Compound, Symmetry, Theory, Remark, Predicted energy band gap [eV]
Na2HgSiO4, I-42m, ML-DFT-HSE06, -, 2.66
Na₂PrAsSeS₃, "P2₁, monoclinic", ML-DFT-HSE06, 4f levels left out, 2.00
CaAgLaF₆ (calcium silver lanthanum fluoride), "P4₂nm, tetragonal", ML-DFT-HSE06, -, 5.16
intermetallic Ho₅Bi₃, "Pnma, orthorhombic", ML-DFT-HSE06, 4f levels left out, 0.00
Li2Al2Si4Te11·2H2O, P-1, ML-DFT-HSE06, -, 1.83
Bi₂CaSnO₆ (bismuth calcium tin oxide), "R3, rhombohedral", ML-DFT-HSE06, -, 4.26
Ba3SrCa20Te24, C2/m, ML-DD-RSH-CAM with spin-orbit coupling, -, 2.43
NaTlBi2Co2O8, P21, ML-DFT-HSE06, -, 2.47